ML estimates for materials that may not exist (not simulated directly)

* Lu(CH$_{3}$ON)$_{2}$(HCO$_{2}$)$_{3}$ (C2): ML-r²SCAN effective mass of electrons 7.4 m₀
* TaTi8Co10W (Amm2): ML-r²SCAN plasma energy 2.48 eV
* CaRhIn$_{4}$(100) slab (Cmcm): ML-r²SCAN specific surface energy 0.88 J/m^2
* β-In$_{0.25}$Ga$_{1.75}$O$_{3}$/β-Al$_{0.25}$In$_{0.5}$Ga$_{1.25}$O$_{3}$ on a (010) β-In$_{0.25}$Ga$_{1.75}$O$_{3}$ substrate: an ML model of a dielectric-dependent hybrid+SOC (remark: this method failed a lab check) conduction band lineup (β-Al$_{0.25}$In$_{0.5}$Ga$_{1.25}$O$_{3}$ measured from β-In$_{0.25}$Ga$_{1.75}$O$_{3}$) -0.03 eV
* Li3Al4Cd3PS10 (C2), at 300 K: ML-r²SCAN lattice thermal conductivity κ$_{l}$ in the absence of isotopic disorder 4.6 W/mK
* La$_{3}$Mg$_{4}$In$_{4}$ (Immm): ML-r²SCAN plasma energy 2.40 eV
* Rb$_{2}$YTmSe$_{2}$Te$_{2}$ (I$\bar{4}$): ML-G0W0 with spin-orbit coupling (remark: 4f levels left out) predicted band gap 2.98 eV
* CuTcF6 (P-1): ML-HSE predicted band gap 3.04 eV
* LiGaGeSi$_{4}$In$_{2}$ (R3m), temperature: 300: ML-r²SCAN+rVV10 isotopically pure average lattice thermal conductivity at 300 K (r2SCAN, BTE) 8.4 W/mK
* C$_{14}$H$_{12}$N$_{2}$O$_{3}$ (Cc): ML-HSE high-frequency dielectric constant 2.98
* amorphous Sb50Si4Se46: ML-r²SCAN+D3 (remark: a learned potential made the glass) formation energy E$_{f}$ -0.12 eV/atom
* Ni (Fm-3m), (111) surface: ML-r²SCAN E$_{vac}$ − E$_{F}$ 4.93 eV